Estimates, from a fitted model

# ML-estimated melting point T_m [K]; ML-estimated linear thermal expansion coefficient [10⁻⁶/K]; ML-estimated average atomic volume [Å³ per atom]
aluminum monoselenide (AlSe): 1375 10 24.3
Ni6Ru2In: 1515 11 12.38
Ta2Rh: 2263 7.5 16.52
Rh3Pb7: 901 16 22.5
CrPd2: 1724 13 14.37
Fe7Si3: 1606 12 11.06
YTlF6: 980 19 12.70
LuCo2Si: 1751 10 14.30